These notes report only estimates from a machine-learned model of what the named methods would give, not calculations or measurements. Some random noise has been added.

The entry for a substitutional Mg atom where Fe meets Ge(110) (remark: an idealized interface) records the surrogate r2SCAN segregation energy (dopant energy at the best interface site minus that inside the semiconductor) as about -1.9 eV.
The surrogate r2SCAN number for the interface segregation energy (referenced to the dopant inside the semiconductor, negative if the best interface site attracts it) of the Zr5Ge3 (Mn5Si3 type)/Ge(111) interface with Sn at a site normally held by Ge (remark: an idealized interface) is -0.1 eV.
At the surrogate r2SCAN level, the dopant segregation energy (best interface site relative to the semiconductor interior, negative if the interface is preferred) for ErSi on SiGe(001) with substitutional N on the Si site at the interface (remark: an idealized interface) is about -4.3 eV.
System: the Ga-on-Si substitution at an interface site in the RhSn2 (relaxed from COD 1523795)/Si(111) stack (remark: an idealized interface); functional: surrogate r2SCAN; dopant segregation energy (positive if the dopant prefers the semiconductor interior to every interface site): -0.6 eV.
The surrogate r2SCAN value of the interface segregation energy (referenced to the dopant inside the semiconductor, negative if the best interface site attracts it) for the F_i defect at the junction of BaSi6 (relaxed from COD 8103027) and Si(001) (remark: an idealized interface) is -3.13 eV.
Entry for an extra Au atom between lattice sites at the plane of contact between WB and Si(110) (remark: an idealized interface): surrogate r2SCAN bulk-to-interface transfer energy (dopant energy at the best interface site minus that in the semiconductor) = -2.8 eV.
Entry for the NbAu2/Si(111) heterointerface hosting Zn at an interstitial site (remark: an idealized interface): surrogate r2SCAN interface segregation energy (lowest-energy interface site minus semiconductor bulk site) = -1.9 eV.
Evaluating the segregation energy per dopant atom for Zn on a host lattice site in the interfacial region of YSb/Si(001) (remark: an idealized interface) with surrogate r2SCAN gives -1.7 eV.
Modelling an interface between NiZn (relaxed from COD 1538139) and Si(001) containing Te occupying one Si site (remark: an idealized interface) with surrogate r2SCAN, one finds that the interfacial segregation energy (energy at the preferred interface site, taking the semiconductor interior as zero) is -1.4 eV.
For V3Ge on Si(001) with the S_Si substitutional defect at the interface (remark: an idealized interface), the segregation energy at the surrogate r2SCAN level of theory is about -2.09 eV.
The surrogate r2SCAN prediction for the segregation energy (negative when the best interface site is more stable than a site inside the semiconductor) of S substituting for Si at the interface that Si(110) forms with Er3Si5 (AlB2 type with ordered vacancies) (remark: an idealized interface) is -4.4 eV.
The surrogate r2SCAN prediction for the segregation energy (energy change on moving the dopant from inside the semiconductor to its most stable interface site) of As occupying one Si site located at the SiGe(001)/amorphous Dy0.9Si0.1O1.55 boundary (remark: an idealized interface; a learned potential made the glass) is -0.4 eV.
Surrogate r2SCAN | the Er (hcp)/Si(110) interface with P occupying one Si site (remark: an idealized interface) | solute segregation energy (energy with the dopant at its preferred interface site less that with it in the semiconductor) | about -0.95 eV
Note that the surrogate r2SCAN best-site segregation energy (interface minus semiconductor interior) for the VB (relaxed from COD 2107291)/Ge(001) interface with one P atom in place of a host Ge atom (remark: an idealized interface) is -1.7 eV.
Next is one Ag atom in an interstitial position at the interface that Si(111) forms with ErS (remark: an idealized interface), where surrogate r2SCAN puts the minimum segregation energy (interface minus semiconductor interior, at the most favourable site) at -2.9 eV.
As for the Ga_Ge substitutional defect at the boundary between Ge(001) and a film of V (bcc) (remark: an idealized interface), the interface segregation energy with surrogate r2SCAN comes out at -0.4 eV.
For the best-site segregation energy of an extra Mn atom between lattice sites at the junction of CaSi (CrB type) and Ge(001) (remark: an idealized interface), surrogate r2SCAN yields -2.68 eV.
For the amorphous Al0.8Y0.2O1.5/Ge(001) interface with an interstitial Mn atom (remark: an idealized interface; a learned potential made the glass), the minimum segregation energy (interface minus semiconductor interior, at the most favourable site) at the surrogate r2SCAN level of theory is -1.1 eV.
